Hf₂VNiGe₃IrO₁₄ (P4bm) | ML-DFT-HSE06 | electronic permittivity 4.67
Sr₂Li₃Be₂Si₅Sb₃O₂₃ (C2) | ML-DFT-r2SCAN | electronic permittivity 2.94
CaBi2SnO6 (P1) | ML-DFT-HSE06 | electronic permittivity 4.66
La₅NiRe₃O₁₆ (lanthanum nickel rhenium oxide) (P1̄) | ML-PBE0 | electronic permittivity 5.15
Sr5ZnN4 (Pmmn) | ML-DFT-r2SCAN | electronic permittivity by r2SCAN 5.95
La₂Mo₂O₉ (lanthanum molybdenum oxide) (P2₁/c) | ML-r²SCAN+U | electronic permittivity 4.48
Nd₆Sc₃Ga₃B₂O₂₁ (P2₁/c) | ML-DFT-r2SCAN | electronic permittivity 4.27
SnZrN₂ (tin zirconium nitride) (P4̄m2) | ML-DFT-r2SCAN | electronic permittivity 10.4
ZnFeO₃H (P1̄) | ML-DFT-HSE06 | electronic permittivity 4.18
MgZnGe2AsP3 (P1) | ML-DFT-r2SCAN | electronic permittivity by r2SCAN 9.8
Rb₂ZrSe₃ (rubidium zirconium selenide) (Cmcm) | ML-r²SCAN and r²SCAN+rVV10 | electronic permittivity 4.71
BaCrO₄ (barium chromium oxide) (P2₁/c) | ML-DFT-r2SCAN | electronic permittivity by r2SCAN 3.43
C₁₁H₁₂ClO₄P (P1̄) | ML-DFT-HSE06 | electronic permittivity 2.73
Cs12Sr10TiAg2F38 (R3m) | ML-DFT-HSE06 | electronic permittivity 2.11
double perovskite Nd₂CoMnO₆ | ML-DFT-HSE06 | electronic permittivity 5.67
Nb₂O₅ (niobium oxide) (Pmmn) | ML-DFT-r2SCAN | electronic permittivity 4.85
Tl₂ZnSb(SH)S₃ (P1̄) | ML-DFT-HSE06 | electronic permittivity 6.21
Cs2NaCrF6 (Fm-3m) | ML-r²SCAN+U and HSE06 | electronic permittivity 2.27
CoSi2O5 (P-1) | ML-DFT-HSE06 | electronic permittivity 2.75
VO(PO₄) (Pnma) | ML-DFT-HSE06 | electronic permittivity 3.68
CsLaSb₂O₇ (P4/mmm) | ML-DFT-r2SCAN | electronic permittivity by r2SCAN 3.79
SrV₂O₅ (strontium vanadium oxide) (Pmmn) | ML-r²SCAN+U and HSE06 | electronic permittivity 3.74
Rb₂S (rubidium sulfide) (Pnma) | ML-HSEsol | electronic permittivity 3.26
NiMg₂SO₆ (P1) | ML-DFT-HSE06 | electronic permittivity 3.18